These calculated values have been blurred a little, so none is exact

{"formula": "baddeleyite-type HfO2", "case": "S on the O sublattice as a nearest neighbour of Si at a site normally held by Hf", "xc": "approximate HSE06", "remark": "some electrons of S_O–Si_Hf(-2) may be the host's own; some electrons of Si_Hf(-2) may be the host's own; a level of S_O–Si_Hf may be missing", "binding energy (positive if they attract) (S_O(0) + Si_Hf(-2) → S_O–Si_Hf(-2)) [eV]": 1.11}
{"formula": "4H-SiC", "sg": "P63mc", "case": "B_C substitutional defect in the first coordination shell of P substituting for C", "xc": "approximate HSE06", "binding energy of the neutral pair [eV]": 2.87}
{"formula": "monoclinic ZrO2", "case": "silicon on the zirconium site paired with yttrium on the zirconium site", "xc": "approximate HSE06", "remark": "some electrons of Si_Zr–Y_Zr(-3) may be the host's own; some electrons of Si_Zr(-2) may be the host's own", "fixed-charge binding energy (q = -3) [eV]": -0.08}
{"formula": "Si-I", "case": "P-on-Si substitution paired with Bi occupying one Si site at nearest-neighbour distance", "xc": "approximate HSE06", "pair binding energy (Bi_Si(0) + P_Si(+1) → Bi_Si–P_Si(+1)) [eV]": -0.04}